Hg2P3F in C2/c, temperature: 300 K by ML-r²SCAN => lattice thermal conductivity without isotope scattering 1.49 W/(m K)